Surrogate-model predictions

ScB₂(101̄1) on RbLaO₂(101̄4) by ML-predicted r2SCAN+rVV10 (remark: this method failed a lab check: work of separation) => work of separation 0.85 J/m²
Y₂C₃(110) on CoPt(101) by ML-predicted r2SCAN+rVV10 => work of separation 2.76 J/m²
Pt₂Si(112) on Mg(0001) by ML-predicted r2SCAN+rVV10 => work of separation 2.83 J/m²
Pmmn Cu3Ge(100) on R-3c NaNO3(0001) by ML-predicted r2SCAN+rVV10 (remark: this method failed a lab check: work of separation) => work of separation 0.29 J/m²
Sc(0001) on a Zr-terminated SrZrO₃(010) substrate by ML-predicted r2SCAN+rVV10 (remark: this method failed a lab check: a work of adhesion's change between two substrates) => work of separation 1.85 J/m²
Sr(111) on an AlF₃(112̄0) substrate by ML-predicted r2SCAN+rVV10 (remark: this method failed a lab check: a work of adhesion's change between two substrates) => work of separation 0.64 J/m²
PdCoO₂(0001) on NbSi₂(101̄0) by ML-predicted r2SCAN+rVV10 => work of separation 5.08 J/m²
Sb(0001) on CuPN₂(110) by ML-predicted r2SCAN+rVV10 (remark: this method failed a lab check: work of separation) => work of separation 0.7 J/m²
MnIr(110) on RbErS₂(0001) by ML-predicted r2SCAN+rVV10 (remark: this method failed a lab check: work of separation) => work of separation 0.37 J/m²
Mg(101̄1) on V₆Si₅(010) by ML-predicted r2SCAN+rVV10 => work of separation 2.27 J/m²
Al(111) on a Ti-terminated PbTiO₃(100) substrate by ML-predicted r2SCAN+rVV10 (remark: this method failed a lab check: a work of adhesion's change between two substrates) => work of separation 1.27 J/m²
NiAs(101̄0) on NaNO₃(0001) by ML-predicted r2SCAN+rVV10 (remark: this method failed a lab check: work of separation) => work of separation 0.22 J/m²
OsSb₂(010) on CdCl₂(0001) by ML-predicted r2SCAN+rVV10 => work of separation 0.22 J/m²
TiCoSb(110) on TiO₂(110) [P4₂/mnm] by ML-predicted r2SCAN+rVV10 => work of separation 1.22 J/m²
Fe(110) on a TiAl-terminated Ti₃AlC(111) substrate by ML-predicted r2SCAN+rVV10 (remark: this method has passed no lab check, and failed one on pairs that react) => work of separation 4.76 J/m²
SrNb₄O₆(001) on Y₂C₃(100) by ML-predicted r2SCAN+rVV10 => work of separation 1.77 J/m²
TiAl(101) on a Ta₂O₅(111) substrate by ML-predicted r2SCAN+rVV10 (remark: this method failed a lab check: a work of adhesion's change between two substrates) => work of separation 1.82 J/m²
Pm-3m PrB6(111) on P63/mmc Be(0001) by ML-predicted r2SCAN+rVV10 => work of separation 2.18 J/m²
Mo₂N(001) on KAs(001) by ML-predicted r2SCAN+rVV10 (remark: this method failed a lab check: work of separation) => work of separation 0.53 J/m²
Pm-3m TiRu(100) on I4/mmm Sr4As2O(001) by ML-predicted r2SCAN+rVV10 (remark: this method failed a lab check: work of separation) => work of separation 1.72 J/m²
Sb(0001) on Al(110) by ML-predicted r2SCAN+rVV10 => work of separation 0.71 J/m²
ZrB₁₂(110) on V(110) by ML-predicted r2SCAN+rVV10 => work of separation 5.98 J/m²
Pb(001) on an YVO₄(100) substrate by ML-predicted r2SCAN+rVV10 (remark: this method failed a lab check: a work of adhesion's change between two substrates) => work of separation 0.39 J/m²
La(111) on a TiB(101) substrate by ML-predicted r2SCAN+rVV10 (remark: this method has passed no lab check, and failed one on pairs that react) => work of separation 2.94 J/m²
NiMnSb(111) on AcH₂(111) by ML-predicted r2SCAN+rVV10 => work of separation 2.11 J/m²
Ce(001) on a tetragonal zirconia-structured ZrO₂(101) substrate by ML-predicted r2SCAN+rVV10 (remark: this method failed a lab check: a work of adhesion's change between two substrates) => work of separation 1.86 J/m²
AgCl(100) on MgGeP₂(001) by ML-predicted r2SCAN+rVV10 => work of separation 0.97 J/m²
NiAs(101̄0) on AgGaSe₂(101) by ML-predicted r2SCAN+rVV10 (remark: this method failed a lab check: work of separation) => work of separation 0.64 J/m²
CoSn(0001) on CaI₂(0001) by ML-predicted r2SCAN+rVV10 (remark: this method failed a lab check: work of separation) => work of separation 0.29 J/m²
Ni₃N(0001) on Pd(100) by ML-predicted r2SCAN+rVV10 => work of separation 3.97 J/m²
Pd(100) on ErMg(100) by ML-predicted r2SCAN+rVV10 => work of separation 4.56 J/m²
LaYO₃(100) on SrHfO₃(001) by ML-predicted r2SCAN+rVV10 => work of separation 2.85 J/m²